Machine-learning estimates, not calculations

crystal & space group & case & theory & result \\
\hline
α-Al2O3 & - & Fe_Al-Fe_Al pair & ML-estimated HSE06 & binding energy of the -3 complex -0.38 eV \\
4H-SiC & - & I atom occupying a Si site paired with Lu at a C site & surrogate HSE06 & binding energy (attraction positive) for I_Si(0) + Lu_C(-1) → I_Si–Lu_C(-1) 1.5 eV \\
ferroelectric orthorhombic HfO2 & - & complex of a Sc_Hf substitution and Ta in place of one Hf atom & estimated HSE06 & binding energy (attraction positive) for Sc_Hf(-1) + Ta_Hf(0) → Sc_Hf–Ta_Hf(-1) 0.08 eV \\
c-silicon & - & vanadium interstitial defect complexed with Pt on a lattice site & surrogate hybrid DFT (HSE06) & binding energy (positive if they attract) (Pt_Si(-1) + vanadium_i(+1) → Pt_Si–vanadium_i(0)) 1.47 eV \\
Ga2O3 & C2/m & +2 state of Re interstitial, β-phase & ML-r2SCAN & migration barrier 1.32 eV \\